Ba2NiAu6Ge (space group R-3m); ML-DFT (r2SCAN); bulk modulus B0 79 GPa
BaZn2P2 (space group Pnma); ML-DFT (r2SCAN); bulk modulus B0 65 GPa
ErNi2Mn (space group P63/mmc, no. 194); ML-DFT (r2SCAN); bulk modulus B0 112 GPa
Sr2CaUS6 (space group P21/c, no. 14); ML-r2SCAN+rVV10; bulk modulus B0 56 GPa
SmRhSb (space group Pnma, no. 62); ML-r2SCAN+rVV10; bulk modulus B0 119 GPa
TiCoBe2 (space group I4/mmm, no. 139); ML-DFT (r2SCAN); bulk modulus B0 150 GPa
Sc5ZrAl6 (space group Immm, no. 71); ML-DFT (r2SCAN); bulk modulus B0 85 GPa
Sr2IrPt3Si4 (space group P-4m2, no. 115); ML-DFT (r2SCAN); bulk modulus B0 135 GPa